Machine-learning estimates, not calculations

2H-MoS2 [P63/mmc], As on Mo's site next to C on Mo's site | estimated HSE06 | binding energy (positive if they attract) (As_Mo(0) + C_Mo(0) → As_Mo–C_Mo(0)): 0.5 eV
rhombohedral LiO3Ta [R3c], Ru hopping between interstitial positions, q=0 | surrogate HSE06 | migration barrier: 1.36 eV
sapphire (Al2O3), pair made of a substitutional N impurity at the O site and interstitial K | ML-estimated HSE06 | binding energy (positive if they attract) (Fermi level at the valence band's top): -1.02 eV
diamond-cubic C [Fd-3m], Ag hopping between interstitial positions, q=0 | ML-predicted r²SCAN | migration barrier: 2.04 eV
CuAu-I ordered As2GaIn [P-4m2], pair made of a substitutional Cl impurity at the As site and a substitutional Zn impurity at the Ga site, an ordered alloy | surrogate HSE06 | binding energy (positive if they attract) (between neutral defects): 1.52 eV
wurtzite GaN [P63mc], Y on Ga's site next to interstitial F | ML-HSE06 | binding energy (positive if they attract) (Y_Ga(0) + F_i(+1) → Y_Ga–F_i(+1)): 0.55 eV
GaP [F-43m], Li migration by the vacancy mechanism, zinc-blende, on Ga's site, paired with a vacancy of Ga, charge -5 | ML-r²SCAN | migration barrier: 1.78 eV
rutile O2Sn [P42/mnm], Hf hopping between interstitial positions, q=+2 | estimated HSE06 | migration barrier: 1.99 eV
bixbyite In2O3, pair made of a substitutional P impurity at the O site and a substitutional Ta impurity at the In site | estimated HSE06 (remark: shallow levels aren't counted) | transition level below conduction band (+3/+1): 1.29 eV
monoclinic HfO2 [P21/c], Ag on Hf's site next to As on Hf's site | surrogate HSE06 (remark: shallow levels aren't counted) | transition level below conduction band (0/-1): 4.11 eV
3C-CSi [F-43m], pair made of a substitutional Cl impurity at the C site and a substitutional Sn impurity at the C site | ML-HSE06 | binding energy (positive if they attract) (Cl_C(+3) + Sn_C(0) → Cl_C–Sn_C(+3)): 0.03 eV
hexagonal GeO2, pair made of a substitutional Te impurity at the O site and a substitutional Y impurity at the Ge site | ML-estimated HSE06 (remark: shallow levels aren't counted) | transition level above valence band (+4/+3): 0.37 eV
zinc blende InP [F-43m], Zr hopping between interstitial positions, q=+2 | estimated r²SCAN | migration barrier: 1.49 eV
hexagonal La2O3 [P-3m1], Ca on La's site next to Hf on La's site | ML-HSE06 | binding energy (positive if they attract) (Ca_La(-1) + Hf_La(-1) → Ca_La–Hf_La(-2)): 0.17 eV
monoclinic ZrO2 [P21/c], C on O's site next to interstitial Cu | surrogate HSE06 (remark: shallow levels aren't counted) | transition level above valence band (+5/+2): 2.63 eV
beta-N4Si3 [P63/m], pair made of a substitutional C impurity at the Si site and a substitutional C impurity at the Si site | surrogate HSE06 | binding energy (positive if they attract) (C_Si(0) + C_Si(+1) → C_Si–C_Si(+1)): 1.36 eV
YF3 [Pnma], S migration by the interstitial mechanism, orthorhombic, charge -2 | ML-estimated r²SCAN | migration barrier: 1.04 eV
bromellite (BeO), pair made of a substitutional Fe impurity at the Be site and a substitutional In impurity at the Be site | ML-HSE06 | binding energy (positive if they attract) (between neutral defects): 1.23 eV
bixbyite O3Y2 [Ia-3], diffusion of O-site P via O vacancies, q=+1 | ML-predicted r²SCAN | migration barrier: 2.06 eV
tetragonal O3SrTi, pair made of a substitutional In impurity at the Ti site and a substitutional Mg impurity at the Sr site | estimated HSE06 | binding energy (positive if they attract) (In_Ti(-1) + Mg_Sr(0) + h⁺ → In_Ti–Mg_Sr(0)): 0.14 eV
O4SiZr [I41/amd], pair made of a substitutional Mg impurity at the Zr site and a substitutional Ni impurity at the Zr site | ML-HSE06 | binding energy (positive if they attract) (between neutral defects): 0.83 eV
bixbyite O3Sc2 [Ia-3], As hopping between interstitial positions, q=-1 | surrogate r²SCAN | migration barrier: 1.17 eV
GaInO4Zn [P2/m], pair made of a substitutional Al impurity at the In site and interstitial Mn, an ordered alloy | ML-estimated HSE06 (remark: shallow levels aren't counted) | transition level below conduction band (+3/+2): 1.86 eV
c-BN, pair made of a substitutional O impurity at the N site and a substitutional Sb impurity at the B site | surrogate HSE06 (remark: shallow levels aren't counted) | transition level above valence band (+2/+1): 2.19 eV
α-quartz SiO2 [P3221], Fe on Si's site next to Fe on Si's site | surrogate HSE06 (remark: shallow levels aren't counted) | transition level below conduction band (0/-1): 5.39 eV
zinc blende GeSi [F-43m], pair made of a substitutional Co impurity at the Ge site and a Ge-site vacancy, an ordered alloy | surrogate HSE06 (remark: shallow levels aren't counted) | transition level above valence band (0/-1): 0.4 eV
ZB AsGa, pair made of a substitutional Cl impurity at the As site and a substitutional Ni impurity at the Ga site | surrogate HSE06 | binding energy (positive if they attract) (Cl_As(0) + Ni_Ga(-1) → Cl_As–Ni_Ga(-1)): 0.57 eV
ZnSe [F-43m], As migration by the interstitial mechanism, zinc-blende, charge -1 | surrogate r²SCAN | migration barrier: 0.72 eV
beta-Ga2O3 [C2/m], pair made of a substitutional Mo impurity at the Ga site and a substitutional S impurity at the O site | estimated HSE06 (remark: shallow levels aren't counted) | transition level above valence band (+3/+2): 1.38 eV
wurtzite OZn [P63mc], pair made of a substitutional Na impurity at the Zn site and interstitial N | ML-predicted HSE06 (remark: shallow levels aren't counted) | transition level above valence band (+1/0): 0.98 eV
WC-type NTa [P-6m2], diffusion of N-site Si via N vacancies | ML-predicted r²SCAN | migration barrier: 5.24 eV
Cu2O [Pn-3m], B on Cu's site next to Re on Cu's site | surrogate HSE06 (remark: shallow levels aren't counted) | transition level above valence band (+2/+1): 1.04 eV